# A fitted model's guesses for real and hypothetical materials (not simulated directly)

an ML model of a dielectric-dependent hybrid + spin-orbit coupling run on β-Ga1.25Al0.75O3/β-Al0.75In0.5Ga0.75O3 heterojunction, pseudomorphic on β-Ga2O3(001) (remark: this method failed a lab check) finished: CBO (second layer relative to the first layer) = -0.57 eV
ML-r2SCAN run on ZrCuZn2 (No. 225), pair of Cu_Zn and Zn_Cu antisite defects, charge: 0 finished: site-exchange energy for two neighboring atoms = 0.27 eV
ML-r²SCAN+rVV10 run on Sc6NiBi2 (P-62m) finished: incompressibility = 74 GPa
ML-PBEsol run on Ir7Au (No. 225) finished: enthalpy of formation = 0.10 eV per atom
ML-r²SCAN+rVV10 run on monolayer WSe2/Hf(0001) finished: work of adhesion W_adh for rigid separation = 1.67 J/m^2
an ML model of a learned potential run on amorphous Si-Sc-Mg-Ti-O-N (cation ratio Si:Sc:Mg:Ti = 56:22:15:7, N/(N+O) = 0.36) finished: density ρ = 3.02 g/cc
ML-r2SCAN run on Na2Mg3Zn3Pd8Pb2 (R-3m) finished: incompressibility = 66 GPa
ML-r²SCAN+rVV10 run on Rb3P2Br9 (No. 164) finished: CBM effective mass = 0.36 m_0